Estimates, from a fitted model

For each compound: ML-estimated transverse speed of sound [m/s]; ML-estimated atomic volume Ω [Å³]; ML-estimated enthalpy of formation [eV/atom]; ML-estimated bulk modulus [gigapascals]
ZnGeSb2 | 2319 28 -0.08 57
SrPd5As3 | 2013 17.6 -0.65 110
La3Ga2N5 | 3006 15.2 -1.22 130
La2Ga9Mo3 | 2776 18.2 -0.40 100
Gd2SrAs2AgSb | 2278 26 -1.19 57
ZnP | 3230 17.5 -0.30 80
Ca4Mo2P7Rb (P2/c) | 2896 23 -0.88 51
NaZnN | 3548 12.9 -0.23 80
Hf2MnC | 2711 15.1 -0.58 160
K3ZnSiSb3 | 1682 33 -0.41 21
La6C5 | 2104 22 -0.40 60
SmNiH3SeO7 | 2673 10.9 -1.66 68
Eu9YbGa6 | 1602 31 -0.51 29
CsRb2I3 | 1213 49 -1.74 11
tetragonal V5S3 (#140) | 3927 13.5 -0.87 150
MgZnSi2As4 (I-4) | 2934 22 -0.31 70